Machine-learning estimates, not calculations

At the estimated r²SCAN+rVV10 level, V3B4 (001) covered by Al (110) shows a work of separation of 3.89 J/m².
At the estimated r²SCAN+rVV10 level, I4/mmm NbPd3(001) on Pm-3m TmMg(110) shows a work of separation of 3.79 J/m².
At the estimated r²SCAN+rVV10 level, P63/mmc La(0001) on P63/mmc Al5C3N(0001) (remark: this method failed a lab check: work of separation) shows a work of separation of 1.3 J/m².
According to estimated r²SCAN+rVV10, Re(0001) on ZrSi(111) (FeB structure) (remark: this method has passed no lab check, and failed one on pairs that react) has a work of separation of 3.82 J/m².